# Neural-network predictions for possibly hypothetical materials (not calculations)

rubidium lithium mercury chloride Rb₃Li₂HgCl₉ (P-3m1) / ML-r2SCAN+rVV10 / plasma frequency 1.32 eV
scandium copper selenide Sc₅Cu₂Se (I4/mcm) / ML-DFT (r2SCAN) / plasma frequency 1.92 eV
Nb₂Hf₄Ca₃Ba₃P₁₂ (Fdd2) / ML-DFT (r2SCAN) / plasma frequency 2.15 eV
Ba-In-Ga compound Ba₃In₃Ga₈ (R-3c) / ML-DFT (r2SCAN) / plasma frequency 3.53 eV
Ir-Cr-Ga compound Ir₂CrGa (Pmm2) / ML-DFT (r2SCAN) / plasma frequency 3.09 eV
Mg-Ti-Pb compound Mg₂Ti₃Pb₄ (Fmmm) / ML-DFT (r2SCAN) / plasma frequency 2.76 eV
Ca4RhGa3 (Pmm2) / ML-DFT (r2SCAN) / plasma frequency 3.34 eV
Ta-V-Cu-W compound Ta₄VCuW₂ (P4/mmm) / ML-DFT (r2SCAN) / plasma frequency 4.04 eV
Mn-Cu compound Mn₂Cu (R3m) / ML-DFT (r2SCAN) / plasma frequency 2.91 eV
Ba6BiGa (I4/mmm) / ML-DFT (r2SCAN) / plasma frequency 1.75 eV
Al-In-Pt-Rh compound Al₇InPt₂Rh₃ (P4/mmm) / ML-DFT (r2SCAN) / plasma frequency 5.03 eV
SrCuIr4In2 (R-3m) / ML-DFT (r2SCAN) / plasma frequency 3.65 eV
chromium iron boride CrFeB (Ima2) / ML-DFT (r2SCAN) / plasma frequency 1.80 eV
Cr-Mn-Ru compound CrMnRu₄ (Amm2) / ML-DFT (r2SCAN) / plasma frequency 3.67 eV
La-Y-In-Ru compound La₂Y₄InRu₂ (P-6m2) / ML-DFT (r2SCAN) / plasma frequency 2.33 eV
Ti-Fe-Co compound TiFe₃Co₄ (Pmmm) / ML-DFT (r2SCAN) / plasma frequency 4.32 eV